These calculated values have been blurred a little, so none is exact

Formula; Symmetry; System; Functional; Remark; Result
β-Si3N4; -; C atom occupying a Si site paired with a Ge_Si substitution; approximate HSE06; -; binding energy at E_F = mid-gap 0.02 eV
zinc-blende ZnS; -; diffusing Hf interstitials with charge +2; approximate r2SCAN; -; migration energy (in all three dimensions) 1.12 eV
monoclinic ZrO2; P21/c; complex of the Sc-on-Zr substitution and a single N atom replacing O at nearest-neighbour separation; approximate HSE06; -; equilibrium binding energy at the conduction band's bottom -0.28 eV
polar orthorhombic HfO2; Pca21; substitutional Al on the Hf sublattice next to a N_O substitution; approximate HSE06; -; pair binding energy for a Fermi level at mid-gap -0.45 eV
InGaAs2; P-4m2; sodium migration by the interstitial mechanism, ordered zinc-blende, charge +1; approximate r2SCAN; -; energy barrier for diffusion (excluding formation) (within the (0 0 1) plane) 0.74 eV
hexagonal GeO2; -; Hf on Ge's site next to Y on Ge's site; approximate HSE06; "Hf_Ge–Y_Ge(0) is lower with its parts further apart; Hf_Ge–Y_Ge(-1) is lower with its parts further apart"; thermodynamic 0/-1 level above the valence band 2.44 eV
NiSi; Pnma; As(Si) diffusing via V(Si), orthorhombic; approximate r2SCAN; -; migration enthalpy (along [0 1 0]) 1.74 eV
wurtzite AlN; -; Si at an Al site paired with an Y_Al substitution; approximate HSE06; -; pair binding energy (Si_Al(+1) + Y_Al(0) + e⁻ → Si_Al–Y_Al(0)) 0.3 eV
MoS2; P63/mmc; migration of interstitial Fe, bulk 2H, charge +1, unpaired electrons: 3; approximate r2SCAN; -; migration barrier (within the (0 0 1) plane) 0.5 eV
litharge-type SnO; -; In on Sn's site next to a vacancy of Sn; approximate HSE06; -; charge-neutral pair binding energy -0.38 eV
GaAs; -; interstitial Pd atoms, q = 0, zinc-blende; approximate HSE06; -; long-range migration barrier (in all three dimensions) 0.36 eV
bixbyite In2O3; -; Mo at a site normally held by In directly beside one Al atom in place of a host In atom; approximate HSE06; -; fixed-charge binding energy (q = +2) 0.29 eV